| Crystal | Space group | Theory | Remark | Result |
|---|---|---|---|---|
| AgZn/Si(110) Schottky contact, with As segregation | - | ML-r2SCAN with HSE06 band edges | this method failed a lab check | Schottky barrier height for electrons 0.47 eV |
| a-Zr0.59Y0.41 | - | ML-DFT (r2SCAN) | a learned potential made the glass | mass density 5.54 g cm⁻³ |
| ZrSiTe contact to ML MoSe2 | - | ML-r2SCAN+rVV10 with HSE06 band edges | this method failed a lab check | Schottky barrier height for electrons 1.16 eV |
| Rb2Mg3Cl8 | C2/m | ML-DFT (r2SCAN) | - | electron effective mass m* 0.43 mₑ |